ML estimates for possibly hypothetical materials.

## melt-quenched amorphous germanium-silicon-tellurium (26 at.% Ge, 23 at.% Si and 51 at.% Te)
ML-r2SCAN+D3 results
remark: a learned potential made the glass
formation energy: 0.07 eV/atom

## melt-quenched amorphous silicon-arsenic-antimony-tellurium-sulfur (10 at.% Si, 25 at.% As, 16 at.% Sb, 5 at.% Te and 44 at.% S)
ML-r2SCAN+D3 results
remark: a learned potential made the glass
formation energy: -0.22 eV/atom

## melt-quenched amorphous Se7S3
ML-r2SCAN+D3 results
remark: a learned potential made the glass
formation energy: 0.08 eV/atom

## melt-quenched amorphous germanium-antimony-tellurium-selenium (9 at.% Ge, 6 at.% Sb, 79 at.% Te and 6 at.% Se)
ML-r2SCAN+D3 results
remark: a learned potential made the glass
formation energy: 0.07 eV/atom

## melt-quenched amorphous Si-La-Ta-O (cation ratio Si:La:Ta = 54:38:8)
ML-r²SCAN results
remark: a learned potential made the glass
formation energy: -3.26 eV/atom

## melt-quenched amorphous Si15.8Mg15.3Sr14O43.4N11.5
ML-r²SCAN results
remark: a learned potential made the glass
formation energy: -2.61 eV/atom

## melt-quenched amorphous germanium-antimony-tellurium-sulfur (44 at.% Ge, 5 at.% Sb, 17 at.% Te and 34 at.% S)
ML-r2SCAN+D3 results
remark: a learned potential made the glass
formation energy: -0.09 eV/atom

## melt-quenched amorphous Y-Sr-Al-O (cation ratio Y:Sr:Al = 39:32:29)
ML-r²SCAN results
remark: a learned potential made the glass
formation energy: -3.34 eV/atom

## amorphous Ga36Ge4Se43S17
ML-r2SCAN+D3 results
remark: a learned potential made the glass
formation energy: -0.58 eV/atom

## amorphous As77Y23 oxynitride with 40% N
ML-r²SCAN results
remark: a learned potential made the glass
formation energy: -1.61 eV/atom

## melt-quenched amorphous gallium-germanium-arsenic-selenium-sulfur (10 at.% Ga, 7 at.% Ge, 13 at.% As, 37 at.% Se and 33 at.% S)
ML-r2SCAN+D3 results
remark: a learned potential made the glass
formation energy: -0.20 eV/atom

## melt-quenched amorphous germanium-arsenic-selenium (14 at.% Ge, 25 at.% As and 61 at.% Se)
ML-r2SCAN+D3 results
remark: a learned potential made the glass
formation energy: -0.09 eV/atom

## melt-quenched amorphous gallium-germanium-selenium (27 at.% Ga, 28 at.% Ge and 45 at.% Se)
ML-r2SCAN+D3 results
remark: a learned potential made the glass
formation energy: -0.32 eV/atom

## melt-quenched amorphous germanium-tellurium-sulfur (34 at.% Ge, 49 at.% Te and 17 at.% S)
ML-r2SCAN+D3 results
remark: a learned potential made the glass
formation energy: -0.02 eV/atom

## melt-quenched amorphous gallium-magnesium-tellurium-selenium (31 at.% Ga, 7 at.% Mg, 26 at.% Te and 36 at.% Se)
ML-r2SCAN+D3 results
remark: a learned potential made the glass
formation energy: -0.47 eV/atom

## amorphous Ge23Sb10Ga10Se57
ML-r2SCAN+D3 results
remark: a learned potential made the glass
formation energy: -0.26 eV/atom

## melt-quenched amorphous La15.8Si14.7Ta8.1O37.4N23.9
ML-r²SCAN results
remark: a learned potential made the glass
formation energy: -2.50 eV/atom

## melt-quenched amorphous (La0.59Al0.41)2O3
ML-r²SCAN results
remark: a learned potential made the glass
formation energy: -3.41 eV/atom

## melt-quenched amorphous (La0.53Al0.39Ga0.08)2O3
ML-r²SCAN results
remark: a learned potential made the glass
formation energy: -3.34 eV/atom

## melt-quenched amorphous arsenic-antimony-selenium (22 at.% As, 21 at.% Sb and 57 at.% Se)
ML-r2SCAN+D3 results
remark: a learned potential made the glass
formation energy: -0.09 eV/atom

## melt-quenched amorphous germanium-arsenic-phosphorus-sulfur (38 at.% Ge, 38 at.% As, 10 at.% P and 14 at.% S)
ML-r2SCAN+D3 results
remark: a learned potential made the glass
formation energy: 0.00 eV/atom

## amorphous gallium-germanium-arsenic (63 at.% Ga, 12 at.% Ge and 25 at.% As)
ML-r2SCAN+D3 results
remark: a learned potential made the glass
formation energy: -0.38 eV/atom

## amorphous Ga17Si6Te50Se27
ML-r2SCAN+D3 results
remark: a learned potential made the glass
formation energy: -0.19 eV/atom

## melt-quenched amorphous germanium-silicon-selenium (41 at.% Ge, 10 at.% Si and 49 at.% Se)
ML-r2SCAN+D3 results
remark: a learned potential made the glass
formation energy: -0.14 eV/atom